Surrogate-model predictions for materials that may not exist (not first-principles results)

amorphous Al0.56Ca0.44O0.57N0.47 was studied in ML-r2SCAN+rVV10 (remark: a learned potential made the glass), where its formation energy per atom equals -2.33 eV per atom.

amorphous Co58Fe24B11Ta7 was studied in ML-r2SCAN (remark: a learned potential made the glass), where its formation energy per atom equals 0.04 eV per atom.

Within ML-r2SCAN, amorphous Mo56Y30Ti14 (remark: a learned potential made the glass) is found to have a formation energy per atom of 0.28 eV per atom.

amorphous Se42Si30As28 was studied in ML-r2SCAN+rVV10 (remark: a learned potential made the glass), where its formation energy per atom equals -0.19 eV per atom.

amorphous Ca50Zr31Ti19 was studied in ML-r2SCAN (remark: a learned potential made the glass), where its formation energy per atom equals 0.25 eV per atom.

Within ML-r2SCAN, amorphous Zr55W39Ni6 (remark: a learned potential made the glass) is found to have a formation energy per atom of 0.20 eV per atom.

amorphous Sr0.8Si0.2O0.64N0.37 was studied in ML-r2SCAN+rVV10 (remark: a learned potential made the glass), where its formation energy per atom equals -2.26 eV per atom.

amorphous Al53Si25Zn22 oxide was studied in ML-r2SCAN+rVV10 (remark: a learned potential made the glass), where its formation energy per atom equals -2.84 eV per atom.

amorphous B54C29Si17 at 2.679 g/cm³ was studied in ML-r2SCAN+rVV10 (remark: a learned potential made the glass), where its formation energy per atom equals 0.23 eV per atom.

amorphous Ta2O5-BaO (42.5 mol% BaO, balance Ta2O5) was studied in ML-r2SCAN+rVV10 (remark: a learned potential made the glass), where its formation energy per atom equals -3.17 eV per atom.

amorphous SiO2-B2O3-BaO (28.4 mol% BaO and 18.3 mol% B2O3, balance SiO2) was studied in ML-r2SCAN+rVV10 (remark: a learned potential made the glass), where its formation energy per atom equals -2.96 eV per atom.

Within ML-r2SCAN+rVV10, amorphous Y0.63Al0.37O0.37N0.75 (remark: a learned potential made the glass) is found to have a formation energy per atom of -2.21 eV per atom.

amorphous Si75H14N8O3 (mass density 2.322 g cm⁻³) was studied in ML-r2SCAN+rVV10 (remark: a learned potential made the glass), where its formation energy per atom equals -0.05 eV per atom.

amorphous Ta2O5-ZnO (40 mol% ZnO, balance Ta2O5) was studied in ML-r2SCAN+rVV10 (remark: a learned potential made the glass), where its formation energy per atom equals -2.80 eV per atom.

amorphous B0.16N0.11H0.73 (mass density 1.892 g cm⁻³) was studied in ML-r2SCAN+rVV10 (remark: a learned potential made the glass), where its formation energy per atom equals -0.39 eV per atom.

Within ML-r2SCAN+rVV10, amorphous Ga2O3-doped SiO2 (9.3 mol% Ga2O3) (remark: a learned potential made the glass) is found to have a formation energy per atom of -2.79 eV per atom.

amorphous SiO2-SnO2-CaO (31 mol% SnO2 and 18 mol% CaO, balance SiO2) was studied in ML-r2SCAN+rVV10 (remark: a learned potential made the glass), where its formation energy per atom equals -2.61 eV per atom.

amorphous Al2O3-HfO2-MgO-TiO2 (24.2 mol% Al2O3, 19.9 mol% MgO and 16.1 mol% TiO2, balance HfO2) was studied in ML-r2SCAN+rVV10 (remark: a learned potential made the glass), where its formation energy per atom equals -3.38 eV per atom.

amorphous Si53N25C22 at 2.938 g/cm³ was studied in ML-r2SCAN+rVV10 (remark: a learned potential made the glass), where its formation energy per atom equals -0.32 eV per atom.

Within ML-r2SCAN+rVV10, amorphous Si54Ga46 oxide (remark: a learned potential made the glass) is found to have a formation energy per atom of -2.51 eV per atom.

amorphous Ba46Hf32Pb22 oxide was studied in ML-r2SCAN+rVV10 (remark: a learned potential made the glass), where its formation energy per atom equals -3.01 eV per atom.

Within ML-r2SCAN+rVV10, amorphous WO3-TiO2 (35 mol% TiO2, balance WO3) (remark: a learned potential made the glass) is found to have a formation energy per atom of -2.54 eV per atom.

Within ML-r2SCAN+rVV10, amorphous Sn68Sr32 oxide (remark: a learned potential made the glass) is found to have a formation energy per atom of -2.13 eV per atom.

Within ML-r2SCAN+rVV10, amorphous Ge12S61Te27 (remark: a learned potential made the glass) is found to have a formation energy per atom of -0.01 eV per atom.